Compound, Space group, System, Theory, Remark, Result
amorphous Nb29Zr26Al23Ti22 oxide, -, -, ML-r²SCAN+rVV10, a learned potential made the glass, formation energy -3.23 eV/atom
monoclinic PPuS4, P21/c, -, ML-hybrid DFT (HSE06), -, electronic permittivity 5.23
tetragonal IrMg2Ni3Y2, I4/mmm, -, ML-DFT (r2SCAN), -, plasma frequency 3.76 eV
cubic CuSb4Se8, F-43m, "neutral Vac(Se) defect, in the selenium-rich limit", ML-DFT (r2SCAN), -, defect formation energy 0.50 eV
monolayer phosphorene on RuO2(110), -, -, ML-r²SCAN+rVV10, -, unrelaxed work of separation 2.14 J/m²
rhombohedral Fe8Ge8Sn2Y, R-3m, -, ML-DFT (r2SCAN), -, shear modulus 72 GPa
Na2CeNdO4, Cm, -, ML-r²SCAN+U, 4f levels left out, estimated band gap 1.09 eV
SiGe (93.75% Ge)/SiSn (12.5% Sn) on GaAs(001), -, -, ML-HSE06 with spin–orbit coupling, this method failed a lab check, electron barrier from the first layer into the second -0.43 eV
cubic O6PaRa2Yb, Fm-3m, -, ML-hybrid DFT (HSE06), -, electronic permittivity 3.80
triclinic B2GeS6Sr, P1, -, ML-DFT (r2SCAN), -, electronic permittivity 5.71
Fm-3m Au(100)/I4/mmm Bi2O2Te(101) stack, -, -, ML-r²SCAN+rVV10, this method failed a lab check, work of separation 0.99 J/m²
orthorhombic AsCe2Sr2Te3, Pmmn, -, ML-r²SCAN+rVV10, -, estimated band gap 0.00 eV
Cu2Ir2TeS3, C2, "neutral Cu vacancy, Cu-rich", ML-DFT (r2SCAN), -, defect formation energy 0.43 eV
triclinic Bi2Cs4F12O, P1, -, ML-hybrid DFT (HSE06), -, estimated band gap 3.75 eV
BaTiO3/LaAl0.25Sc0.75O3 on K0.5Ag0.5TaO3(001), -, -, an ML model of a dielectric-dependent hybrid with spin–orbit coupling, this method failed a lab check, hole barrier from the first layer into the second 0.24 eV
triclinic Mo3Na2Se4, P-1, -, ML-hybrid DFT (HSE06), -, estimated band gap 1.74 eV